Estimates for ideal, clean interfaces

With estimated r2SCAN+rVV10, we obtain for cubic ScAl3(100) grown on tetragonal BaNb4O6(100) a work of separation W_sep of 3.1 J/m². Calculations on tetragonal ZnF2(100) grown on ε-GaSe(0001) with estimated r2SCAN+rVV10 yield a work of separation W_sep of 0.3 J/m². Calculations on hexagonal Pt2Ge(10-10) grown on tetragonal Mo5Si3(100) with estimated r2SCAN+rVV10 yield a work of separation W_sep of 4.4 J/m². With estimated r2SCAN+rVV10, we obtain for ReO3-type ScF3(110) grown on rhombohedral SmSI(0001) a work of separation W_sep of 0.2 J/m². With estimated r2SCAN+rVV10, we obtain for D8m W5Si3(100) grown on ε-Cu15Si4(100) a work of separation W_sep of 3.4 J/m². With estimated r2SCAN+rVV10, we obtain for tetragonal V3B2(110) grown on cubic YSe(100) a work of separation W_sep of 2.6 J/m². Calculations on monoclinic Ir4Si5(10-1) grown on CsCl-type VTc(111) with estimated r2SCAN+rVV10 yield a work of separation W_sep of 4.3 J/m². With estimated r2SCAN+rVV10, we obtain for hexagonal PdTe(10-10) grown on orthorhombic GeS(100) (remark: this method failed a lab check: work of separation) a work of separation W_sep of 0.3 J/m². Calculations on rhombohedral CuAlO2(01-12) grown on tetragonal Ba2CaWO6(112) with estimated r2SCAN+rVV10 yield a work of separation W_sep of 1.1 J/m². With estimated r2SCAN+rVV10, we obtain for Fm-3m Co2FeGa(111) on Fm-3m Pt(111) a work of separation W_sep of 4.6 J/m². Calculations on trigonal SnSe2(0001) grown on tetragonal BaHI(001) with estimated r2SCAN+rVV10 yield a work of separation W_sep of 0.2 J/m². With estimated r2SCAN+rVV10, we obtain for P-6m2 WC(10-10) on Pnma LaLuO3(001) (remark: this method failed a lab check: work of separation) a work of separation W_sep of 1.7 J/m². Calculations on α-GaF3(01-12) grown on rhombohedral BiI3(01-12) with estimated r2SCAN+rVV10 yield a work of separation W_sep of 0.3 J/m². Calculations on Nb(110) on N-terminated MoN(11−20) with estimated r2SCAN+rVV10 (remark: this method has passed no lab check, and failed one on pairs that react) yield a work of separation W_sep of 4 J/m². Calculations on hexagonal BaNiO3(10-10) grown on hexagonal BeO(0001)B with estimated r2SCAN+rVV10 yield a work of separation W_sep of 1.3 J/m². Calculations on rhombohedral Ba2PCl(10-14) grown on cubic NaF(100) with estimated r2SCAN+rVV10 yield a work of separation W_sep of 0.4 J/m². With estimated r2SCAN+rVV10, we obtain for F-43m ZnTe(111)B on P-3m1 CaMg2As2(0001) a work of separation W_sep of 0.6 J/m². With estimated r2SCAN+rVV10, we obtain for Nb(110) on rutile-structured GeO2(110) (remark: this method failed a lab check: a work of adhesion's change between two substrates) a work of separation W_sep of 2.4 J/m². With estimated r2SCAN+rVV10, we obtain for bct In(110) grown on face-centered cubic Ac(110) a work of separation W_sep of 2 J/m². Calculations on body-centered cubic K(110) grown on rhombohedral Y2C(0001) with estimated r2SCAN+rVV10 yield a work of separation W_sep of 0.7 J/m². Calculations on monoclinic ZrTe3(001) grown on rhombohedral KSmS2(10-14) with estimated r2SCAN+rVV10 (remark: this method failed a lab check: work of separation) yield a work of separation W_sep of 0.4 J/m². Calculations on tetragonal Sn(110) grown on orthorhombic CaTi2O4(001) with estimated r2SCAN+rVV10 yield a work of separation W_sep of 1.4 J/m². Calculations on Cmcm TaB(010) on I-42d AgAlS2(101) with estimated r2SCAN+rVV10 (remark: this method failed a lab check: work of separation) yield a work of separation W_sep of 2.6 J/m². With estimated r2SCAN+rVV10, we obtain for hexagonal ScTe(10-11) grown on cubic TiIr3(100) a work of separation W_sep of 3.9 J/m².